Estimates, from a fitted model

Columns: ML-estimated volume per atom [Å³]; ML-estimated formation enthalpy [eV per atom]
ThPt5: 17.9 -0.70
LuU3Br2: 26 -0.89
USeS6: 25 -0.73
RbUAl0.04B4.96O11F (No. 9): 12.8 -2.85
SnRu2Np5Cl6O5: 19.5 -2.50
Pr3Sr6Pa3BeO19: 15.1 -3.54
K2UI6: 44 -1.38
RaIF (No. 225): 31 -3.15
UPAu: 20 -0.75